largely disordered NbZn–amorphous ZrO2 interface, with 7 interfacial O atoms per nm² by ML-r2SCAN meta-GGA (remark: a learned potential made the glass) -> unrelaxed W_sep 3.14 J/m^2